Machine-learning estimates, not calculations

## monoclinic Ga2O3, complex of Ga-site Li and a native O interstitial
surrogate HSE06 results
remark: shallow levels aren't counted
(−1/−2) defect level below the bottom of the conduction band: 1.58 eV

## 4H-SiC in P63mc, F on C's site next to Zn on Si's site
ML-estimated HSE06 results
remark: shallow levels aren't counted
(+1/−1) defect level below the bottom of the conduction band: 1.18 eV

## monoclinic HfO2, complex of interstitial Be and interstitial Li
surrogate HSE06 results
remark: shallow levels aren't counted
(+1/−1) defect level below the bottom of the conduction band: 0.54 eV

## wurtzite GaN in P63mc, interstitial Li next to interstitial N
surrogate HSE06 results
remark: shallow levels aren't counted
(+1/0) defect level below the bottom of the conduction band: 1.48 eV

## low quartz (SiO2), complex of Si-site Ag and interstitial N
estimated HSE06 results
remark: shallow levels aren't counted
(−2/−3) defect level below the bottom of the conduction band: 1.68 eV

## ordered Hf0.5Zr0.5O2 in Pc, No. 7, complex of Hf-site In and interstitial Co, compositionally ordered alloy
ML-predicted HSE06 results
remark: shallow levels aren't counted
(+3/+2) defect level below the bottom of the conduction band: 4.52 eV

## cubic Y2O3 in Ia-3, F on O's site next to Te on O's site
ML-predicted HSE06 results
remark: shallow levels aren't counted
(+1/−1) defect level below the bottom of the conduction band: 0.89 eV

## CaF2 in Fm-3m, No. 225, complex of Ca-site Mn and interstitial Ni
ML-HSE06 results
remark: shallow levels aren't counted
(+3/+2) defect level below the bottom of the conduction band: 7.22 eV

## cubic BAs in F-43m, No. 216, complex of B-site Sb and interstitial O
ML-estimated HSE06 results
remark: shallow levels aren't counted
(+2/+1) defect level below the bottom of the conduction band: 0.76 eV

## ceria (CeO2) in Fm-3m, C on O's site next to interstitial Cr
ML-HSE06 results
remark: shallow levels aren't counted
(+6/+4) defect level below the bottom of the conduction band: 1.8 eV

## ZnGaInO4 in P2/m, No. 10, complex of In-site Al and In-site Sc, compositionally ordered alloy
ML-estimated HSE06 results
remark: shallow levels aren't counted
(+1/0) defect level below the bottom of the conduction band: 2.82 eV

## rutile GeO2, complex of Ge-site Y and interstitial Na
ML-HSE06 results
remark: shallow levels aren't counted
(+1/0) defect level below the bottom of the conduction band: 3.39 eV

## beta-Si3N4 in P63/m, C on N's site next to Se on N's site
ML-estimated HSE06 results
remark: shallow levels aren't counted
(+1/0) defect level below the bottom of the conduction band: 4.32 eV

## C in Fd-3m, No. 227, complex of substitutional Si and a native C interstitial
estimated HSE06 results
remark: shallow levels aren't counted
(−1/−2) defect level below the bottom of the conduction band: 0.71 eV

## CuAu-type In0.5Ga0.5As, complex of As-site F and Ga-site La, compositionally ordered alloy
ML-predicted HSE06 results
remark: shallow levels aren't counted
(+1/0) defect level below the bottom of the conduction band: 0.23 eV

## diamond cubic Si in Fd-3m, Ge on Si's site next to Pd on Si's site
estimated HSE06 results
remark: shallow levels aren't counted
(0/−1) defect level below the bottom of the conduction band: 0.2 eV

## diamond-cubic Ge in Fd-3m, N on Ge's site next to Pd on Ge's site
ML-predicted HSE06 results
remark: shallow levels aren't counted
(0/−1) defect level below the bottom of the conduction band: 0.49 eV

## m-ZrO2, complex of O-site As and Zr-site Hf
ML-estimated HSE06 results
remark: shallow levels aren't counted
(+1/−1) defect level below the bottom of the conduction band: 2.76 eV

## zinc-blende Si0.5Ge0.5, complex of Si-site F and Si-site Sb, compositionally ordered alloy
ML-predicted HSE06 results
remark: shallow levels aren't counted
(+1/0) defect level below the bottom of the conduction band: 0.65 eV

## rutile TiO2, complex of O-site F and interstitial Mn
ML-estimated HSE06 results
remark: shallow levels aren't counted
(+2/+1) defect level below the bottom of the conduction band: 0.62 eV

## rock-salt MgO, complex of Mg-site Na and interstitial Ni
ML-estimated HSE06 results
remark: shallow levels aren't counted
(0/−1) defect level below the bottom of the conduction band: 1.96 eV

## sinoite (Si2N2O), complex of N-site C and interstitial Ni
surrogate HSE06 results
remark: shallow levels aren't counted
(0/−1) defect level below the bottom of the conduction band: 2.98 eV

## ZrSiO4 in I4_1/amd, No. 141, complex of O-site C and Si-site Ga
surrogate HSE06 results
remark: shallow levels aren't counted
(−1/−2) defect level below the bottom of the conduction band: 2.28 eV

## bixbyite In2O3 in Ia-3, Ta on In's site next to interstitial Mn
surrogate HSE06 results
remark: shallow levels aren't counted
(+5/+4) defect level below the bottom of the conduction band: 1.76 eV